orthorhombic IrNi₂Pt₆ [Fmmm] | ML-r²SCAN | formation energy 0.0 eV per atom
TiAl (001) [P4/mmm]/MgCN₂ (01-12) [R-3m] interface | ML-r²SCAN+rVV10 with HSE06 band edges (remark: this method failed a lab check) | electron barrier 1.5 eV
tetragonal BiIn₂Te₄ [P4/nnc] | ML-r²SCAN and r²SCAN+rVV10 | static dielectric constant 19
NaTaO₃/LaAlO₃ heterojunction on a (001) Sr₀.₅Ca₀.₅SnO₃ substrate | an ML model of a dielectric-dependent hybrid+SOC (remark: this method failed a lab check) | electron barrier from the first layer into the second 1.3 eV